Formula & Symmetry & Case & Theory & Remark & Result \\
\hline
Na8Li4Ni3N6 & Fdd2 & - & ML-HSE06 & - & estimated band gap 1.6 eV \\
CuGa4AlSe8 & P-42m & - & ML-r2SCAN and r2SCAN+rVV10 & - & static permittivity 10 \\
SrBiO(BO$_{3}$) & Pnma, No. 62 & (Sr_Bi + Bi_Sr) defect complex, charge: 0 & ML-r2SCAN & - & energy to exchange two nearby atoms 1.0 eV \\
HgSc2SiO6 & P21/c & (011) surface & ML-RPBE & - & adsorption energy of N by RPBE 2.6 eV \\
Pnnm CuSe2(010) on Fm-3m CsH(100) & - & - & ML-r2SCAN+rVV10 with HSE06 band edges & this method failed a lab check & electron barrier 2.9 eV \\
Co6Au2Pd & C2/m & (010) surface & an ML model of the study of adsorption in HSE06 (starting from r2SCAN's structures) & - & adsorption energy of CO by HSE06 -1.3 eV \\
amorphous silicon aluminum oxynitride (Si$_{0.63}$Al$_{0.37}$O$_{1.105}$N$_{0.473}$) & - & - & an ML model of a learned potential & - & density 2.7 g/cm³ \\
K$_{2}$AgCuCl$_{4}$ & Imma, No. 74 & - & ML-r2SCAN+rVV10 & - & hole mass 6 m_e \\
a-ScAlO$_{x}$ (Sc:Al = 60:40) & - & - & ML-r2SCAN & a learned potential made the glass & estimated gap with tail states 4.1 eV \\
Bi2RuIr & Pmc21 & - & ML-r2SCAN & - & energy of formation 0.2 eV per atom \\
amorphous Ta$_{0.7}$Y$_{0.3}$O$_{2.2}$ on top of SiGe & - & - & ML-r2SCAN with hybrid band edges & a learned potential made the glass; this method failed a lab check & electron barrier 1.3 eV \\
Sr₀.₅Pb₀.₅Hf₀.₇₅Ge₀.₂₅O₃/lanthanum indate heterostructure (substrate: BiAl₀.₅Y₀.₅O₃(001)) & - & - & an ML model of a dielectric-dependent hybrid + spin-orbit coupling & this method failed a lab check & electron barrier from the first layer into the second 0.3 eV \\
stack with a mixed oxide of strontium (50%) and praseodymium (50%) between amorphous SiO$_{2}$ and amorphous HfO$_{2}$ & - & - & ML-r2SCAN & a learned potential made the glass; this method failed a lab check; the HfO2 is largely crystalline & threshold shift -0.94 V \\
Y2Ge7Ir9Ru3 & P4mm & - & ML-r2SCAN & - & shear modulus 92 GPa \\
Nb$_{3}$Au$_{2}$ in contact with GaN(0001) & - & - & ML-r2SCAN & - & interface energy 1.1 J/m² \\
a-HfSiZrTiO$_{x}$ (Hf:Si:Zr:Ti = 45:25:15:15) & - & - & ML-r2SCAN & a learned potential made the glass & static dielectric constant 15 \\